At the ML-DFT (r2SCAN) level, Sr3VO4(PO4) in #2 (remark: without LO-TO splitting) shows a highest Γ-point phonon frequency of 1068 1/cm.
According to ML-G0W0 with spin-orbit coupling, Li3Nb2VAg6O12 in #38 has a predicted bandgap of 2.4 eV.
According to ML-DFT (r2SCAN), the (01-12) face of Ca3Sn4O4 in #164 has an E_surf of 0.6 J/m^2.
According to ML-r2SCAN with HSE06's shift, amorphous ZnO-WO3-La2O3 (molar ratio 65.6:25.1:9.3) (remark: a learned potential made the glass; this method failed a lab check) has a predicted Tauc optical gap of 3.9 eV.
At the ML-DFT (r2SCAN) level, Nb5Pt4Al in #123 shows a plasma frequency of 5.4 eV.
According to ML-r2SCAN+rVV10, Ca2BiSb in #160 has a predicted bandgap of 0.0 eV.
At the ML-DFT (r2SCAN) level, Ho3LiGeS7 in #173 shows a high-frequency dielectric constant of 6.5.
At the ML-r2SCAN with HSE06 band edges level, ScZn/ZnTe (001) (remark: this method failed a lab check) shows an electron Schottky barrier of 1.0 eV.
According to ML-DFT (r2SCAN), Au4Tl2Si in #12 has a shear modulus μ of 13 GPa.
At the ML-DFT (r2SCAN) level, Ru3Pb on amorphous ZrO2 (remark: a learned potential made the glass; this method failed a lab check) shows an eWF of 4.3 eV.
At the ML-DFT (r2SCAN) level, the (211) face of RuOs3Ge4 in #229 shows a vacuum work function of 4.8 eV.
At the ML-hybrid DFT (HSE06) level, Ni on Co's site in RbNi2CoO6 in C2/m (remark: further charges may be stable) shows a transition level ε(0/-) measured from the VBM of 1.8 eV.
According to ML-r2SCAN with HSE06 band edges, a Cl_O center in scheelite-type CaSeO4 (remark: further charges may be stable) has a transition level ε(+/0) measured from the VBM of 3.0 eV.
According to ML-DFT (r2SCAN), a largely disordered ZrTa gate on a-HfO2 (remark: a learned potential made the glass) has a work of adhesion W_ad for rigid separation of 3.8 J/m^2.
According to ML-DFT (r2SCAN), amorphous Ti39Zr38Ca23 (remark: a learned potential made the glass) has a material density of 4.1 g cm⁻³.
At the ML-r2SCAN+rVV10 with HSE06 band edges level, a RuAl (110) [Pm-3m] contact to CdTe (110) [F-43m] (remark: this method failed a lab check) shows an electron Schottky barrier of 0.0 eV.